Estimated by a model fitted to DFT

Calculations on P4/nmm Ba2OTe(001)/Fd-3m Si(111) with ML-estimated r2SCAN+rVV10 yield an ideal work of separation of 0.79 J m-2.

With ML-estimated r2SCAN+rVV10, we obtain for R-3m TlErS2(0001) on R-3m RbTmS2(0001) an ideal work of separation of 0.8 J m-2.

Calculations on P6_3/mmc Be(0001)/P6_3/mmc MoSe2(0001) with ML-estimated r2SCAN+rVV10 (remark: this method failed a lab check: work of separation) yield an ideal work of separation of 0.38 J m-2.

Calculations on Pa-3 PdAs2(111)/P-3m1 Ni2In3(0001) with ML-estimated r2SCAN+rVV10 yield an ideal work of separation of 2.31 J m-2.

With ML-estimated r2SCAN+rVV10, we obtain for NbN(110) with a La(001) overlayer (remark: this method has passed no lab check, and failed one on pairs that react) an ideal work of separation of 3.08 J m-2.

With ML-estimated r2SCAN+rVV10, we obtain for Pn-3m Ag2O(110)/Fddd RuGa2(111) an ideal work of separation of 2.46 J m-2.

Calculations on P63/mmc Ru(10-10) on P-3m1 Ac2O3(0001) with ML-estimated r2SCAN+rVV10 (remark: this method failed a lab check: work of separation) yield an ideal work of separation of 1.98 J m-2.

With ML-estimated r2SCAN+rVV10, we obtain for P6_3/mmc Cr2AlC(0001)/P3_121 AlPO4(0001) (remark: this method failed a lab check: work of separation) an ideal work of separation of 1.89 J m-2.

With ML-estimated r2SCAN+rVV10, we obtain for R-3c Zr3O(10-11)/Pnma Ir3Si4(100) an ideal work of separation of 4.18 J m-2.

With ML-estimated r2SCAN+rVV10, we obtain for Fd-3m ZnAl2O4(110)/F-43m BAs(110) an ideal work of separation of 1.71 J m-2.

Calculations on Pnma Pt2Ge3(001)/P-3m1 HfTe2(0001) with ML-estimated r2SCAN+rVV10 yield an ideal work of separation of 0.54 J m-2.

Calculations on Fm-3m Pd(111)/R-3 CaSnO3(0001) with ML-estimated r2SCAN+rVV10 (remark: this method failed a lab check: work of separation) yield an ideal work of separation of 0.83 J m-2.

Calculations on P63/mmc Ti(10-11) on R-3m RbLaO2(10-14) with ML-estimated r2SCAN+rVV10 (remark: this method failed a lab check: work of separation) yield an ideal work of separation of 1.52 J m-2.

Calculations on Fm-3m Pd(100) on Fm-3m GeTe(111) with ML-estimated r2SCAN+rVV10 (remark: this method failed a lab check: work of separation) yield an ideal work of separation of 2.51 J m-2.

With ML-estimated r2SCAN+rVV10, we obtain for Pm-3m SrTiO3(100)/P-43m Cu3TaSe4(100) an ideal work of separation of 0.98 J m-2.

With ML-estimated r2SCAN+rVV10, we obtain for P4/mmm CoPt(001) on C2/m NbSb2(001) an ideal work of separation of 4.32 J m-2.

With ML-estimated r2SCAN+rVV10, we obtain for I4/mmm In(001) on P-6m2 WC(10-11) an ideal work of separation of 2.43 J m-2.

With ML-estimated r2SCAN+rVV10, we obtain for I4/mmm Na2HgO2(001)/Fm-3m LuN(100) an ideal work of separation of 1.96 J m-2.

With ML-estimated r2SCAN+rVV10, we obtain for P6/mmm SrPd5(10-10)/Fm-3m SrS(100) (remark: this method failed a lab check: work of separation) an ideal work of separation of 1.31 J m-2.

With ML-estimated r2SCAN+rVV10, we obtain for Pm-3m Sc3InN(100)/P4/nmm BiOI(001) (remark: this method failed a lab check: work of separation) an ideal work of separation of 0.73 J m-2.

Calculations on P-6m2 ZrTe(10-11) on P-3m1 Co2AlSi2(0001) with ML-estimated r2SCAN+rVV10 yield an ideal work of separation of 2.82 J m-2.

With ML-estimated r2SCAN+rVV10, we obtain for P4/mmm TaRu(101)/P4_2/mnm MgTa2O6(100) (remark: this method failed a lab check: work of separation) an ideal work of separation of 2.69 J m-2.

Calculations on Fm-3m Na2Se(110)/Fm-3m Tl2PtCl6(110) with ML-estimated r2SCAN+rVV10 yield an ideal work of separation of 0.41 J m-2.

With ML-estimated r2SCAN+rVV10, we obtain for P6/mmm LaCu2(0001)/Cmcm CrB(010) an ideal work of separation of 3.79 J m-2.

With ML-estimated r2SCAN+rVV10, we obtain for P6_3/mmc Hf2S(10-12)/P-3m1 HfSe2(0001) (remark: this method failed a lab check: work of separation) an ideal work of separation of 1.65 J m-2.

Calculations on P6/mmm VB2(10-12) on Cmcm HfSi2(010) with ML-estimated r2SCAN+rVV10 yield an ideal work of separation of 3.83 J m-2.

Calculations on I-42d AgAlSe2(101)/Pnnm RuSb2(110) with ML-estimated r2SCAN+rVV10 yield an ideal work of separation of 0.61 J m-2.

Calculations on Pm-3m Cu3Au(111)/P3_121 IrGe4(0001) with ML-estimated r2SCAN+rVV10 yield an ideal work of separation of 2.36 J m-2.

Calculations on Fd-3m LuIr2(110)/R-3m CdCN2(01-12) with ML-estimated r2SCAN+rVV10 (remark: this method failed a lab check: work of separation) yield an ideal work of separation of 1.72 J m-2.

Calculations on Fm-3m HfB12(100)/C2/m Y2Si2O7(110) with ML-estimated r2SCAN+rVV10 (remark: this method failed a lab check: work of separation) yield an ideal work of separation of 1.41 J m-2.

Calculations on Fm-3m Ar(100)/I-42d CuGaS2(110) with ML-estimated r2SCAN+rVV10 yield an ideal work of separation of 0.15 J m-2.

Calculations on Pnma PtSi(100)/I4/mcm Ta2B(101) with ML-estimated r2SCAN+rVV10 yield an ideal work of separation of 4.96 J m-2.